Machine-learning estimates, not calculations

| Crystal | Symmetry | System | Theory | Remark | Result |
|---|---|---|---|---|---|
| alpha-quartz SiO2 | P3221 | Ga on the Si site next to substitutional Sn on the Si sublattice | ML-HSE06 | - | complex binding energy for total charge +1 0.17 eV |
| ferroelectric orthorhombic HfO2 | - | Zr on Hf's site next to interstitial H | surrogate HSE06 | - | binding energy (positive if they attract) (Zr_Hf(0) + H_i(+1) → Zr_Hf–H_i(+1)) -0.02 eV |
| zinc-blende ZnSe | F-43m | C at a site normally held by Se immediately neighbouring the B_Zn substitutional defect | estimated HSE06 | shallow levels aren't counted | ε(+1/0) − E_V 0.19 eV |
| diamond cubic Si | Fd-3m | nearest-neighbour configuration of Au substituting for Si and substitutional Mg on the Si site | surrogate HSE06 | shallow levels aren't counted | (0/-1) level measured from the valence band maximum 0.49 eV |
| wurtzite ZnO | - | Cd on Zn's site next to Fe on Zn's site | ML-HSE06 | - | binding energy (positive if they attract) (Cd_Zn(0) + Fe_Zn(0) → Cd_Zn–Fe_Zn(0)) 0.11 eV |
| sapphire (Al2O3) | - | complex of a vacant Al site and the B_Al substitutional defect at nearest-neighbour separation | ML-HSE06 | shallow levels aren't counted | location of ε(+2/+1) above the valence band edge 0.75 eV |
| 2H-WS2 | - | Be_W-Zn_W complex | ML-HSE06 | shallow levels aren't counted | thermodynamic charge transition level (-1/-2) from the valence band 0.65 eV |
| crystalline InGaZnO4, with Ga and Zn ordered in rows | - | Be on Ga's site next to Na on Zn's site | estimated HSE06 | - | complex binding energy, Be_Ga(0) + Na_Zn(-1) → Be_Ga–Na_Zn(-1) 0.37 eV |
| beta-Ga2O3 | C2/m | F_i interstitial beside sulfur on the oxygen site | ML-predicted HSE06 | shallow levels aren't counted | CBM-referenced depth of ε(+1/-1) 1.8 eV |
| tetragonal SnO | - | Br_O-Ta_Sn complex | ML-predicted HSE06 | - | binding energy (positive if they attract) (Br_O(+1) + Ta_Sn(+1) → Br_O–Ta_Sn(+2)) -0.27 eV |
| bixbyite In2O3 | - | Ca on In's site next to Sn on In's site | ML-HSE06 | - | binding energy, neutral complex from neutral partners 2.46 eV |
| baddeleyite (ZrO2) | - | Zn_Zr-V_Zr pair | surrogate HSE06 | shallow levels aren't counted | transition level above valence band (-2/-4) 2.32 eV |
| rutile GeO2 | P42/mnm | substitutional calcium on the germanium sublattice next to a gallium atom occupying a germanium site | ML-predicted HSE06 | - | binding energy (positive if they attract) (Ca_Ge(0) + Ga_Ge(-1) → Ca_Ge–Ga_Ge(-1)) 0.36 eV |
| hexagonal GaN | - | complex of a single Nb atom replacing Ga and Cl at a site normally held by N at nearest-neighbour separation | surrogate HSE06 | shallow levels aren't counted | +2/0 ionization level above the VBM 3 eV |
| wurtzite AlN | - | Cl on N's site next to Ge on Al's site | estimated HSE06 | shallow levels aren't counted | charge transition level (+3/+1) below the conduction band minimum 2.69 eV |
| 4H-SiC | - | palladium atom occupying a silicon site beside substitutional oxygen on the carbon sublattice | estimated HSE06 | - | neutral binding energy 4.3 eV |